Estimated by a model fitted to DFT

Calculations on Ru(0001) on IrO2(110) (rutile structure) with ML-estimated r2SCAN+rVV10 (remark: this method has passed no lab check, and failed one on pairs that react) yield a work of separation of 3 J/m².

With ML-estimated r2SCAN+rVV10, we obtain for Mg(0001) on GaN(101̄0) (remark: this method failed its lab check) a work of separation of 1.6 J/m².